Estimated by a model fitted to DFT

The oxygen vacancy neighboring nitrogen replacing oxygen in monoclinic HfO2 was studied in surrogate HSE06, where its association energy (> 0 is attractive) for N_O^+4 + V_O^+2 ⇌ (N_O–V_O)^+6 equals -1.09 eV.
The zinc vacancy neighboring antisite oxygen on the indium sublattice in InGaZnO4 in P2/m, No. 10 (an ordered alloy) was studied in ML-estimated HSE06, where its association energy (> 0 is attractive) for Fermi level at the conduction band minimum equals -0.23 eV.
A beryllium interstitial neighboring a substitutional phosphorus impurity in diamond (C) was studied in ML-estimated HSE06 (remark: shallow levels aren't counted), where its (0/-1) CTL below the CBM equals 0.19 eV.
Fe_i migration in ZnSe (charge state +1) was studied in estimated r2SCAN, where its migration barrier equals 0.37 eV.
Within surrogate HSE06, As migration by the interstitial mechanism in GeO2 in P3121 (α-quartz, charge +5) is found to have a migration barrier of 1.48 eV.
Within estimated HSE06, tantalum replacing zinc neighboring carbon replacing sulfur in zinc-blende ZnS is found to have an association energy (> 0 is attractive) for C_S^-2 + Ta_Zn^+1 ⇌ (C_S–Ta_Zn)^-1 of 1.53 eV.
Within ML-predicted HSE06, germanium replacing hafnium neighboring germanium replacing hafnium in ordered Hf0.5Zr0.5O2 in Pc, No. 7 (an ordered alloy) is found to have an association energy (> 0 is attractive) for neutral pair from neutral constituents of 0.37 eV.
Within ML-predicted HSE06, selenium replacing silicon neighboring nitrogen replacing germanium in zinc-blende Si0.5Ge0.5 (an ordered alloy) is found to have an association energy (> 0 is attractive) for N_Ge^-1 + Se_Si^0 ⇌ (N_Ge–Se_Si)^-1 of 1.48 eV.
Within estimated HSE06, sulfur replacing oxygen neighboring fluorine replacing oxygen in α-Al2O3 in R-3c, No. 167 is found to have an association energy (> 0 is attractive) for F_O^-1 + S_O^0 ⇌ (F_O–S_O)^-1 of 0.78 eV.
W_i migration in Ga2O3 in C2/m, No. 12 (β-phase, charge state +3) was studied in ML-predicted HSE06, where its migration barrier equals 1.45 eV.
Within surrogate HSE06, the oxygen vacancy neighboring the magnesium vacancy in MgO is found to have an association energy (> 0 is attractive) for V_Mg^-2 + V_O^+2 ⇌ (V_Mg–V_O)^0 of 2.51 eV.
A beryllium interstitial neighboring phosphorus replacing arsenic in AlAs was studied in surrogate HSE06, where its association energy (> 0 is attractive) for P_As^0 + Be_i^+2 ⇌ (P_As–Be_i)^+2 equals 0.07 eV.
Co_i migration in ZrO2 in P2_1/c, No. 14 (monoclinic, charge state +2) was studied in ML-r2SCAN, where its migration barrier equals 3.14 eV.
Cu on In's site next to Y on In's site in bixbyite In2O3 in Ia-3 was studied in ML-predicted HSE06, where its association energy (> 0 is attractive) for Cu_In^+1 + Y_In^0 ⇌ (Cu_In–Y_In)^+1 equals 0.17 eV.
P_i migration in CdTe (charge state -1) was studied in ML-estimated r2SCAN, where its migration barrier equals 0.68 eV.
An iron interstitial neighboring aluminum replacing gallium in GaN was studied in ML-estimated HSE06, where its association energy (> 0 is attractive) for Al_Ga^0 + Fe_i^+2 ⇌ (Al_Ga–Fe_i)^+2 equals 0.04 eV.